Q: What does ML-r2SCAN give for Hf$_3$GeO$_8$ [P1, triclinic]?
A: The refractive index anisotropy (Δn) is 0.063.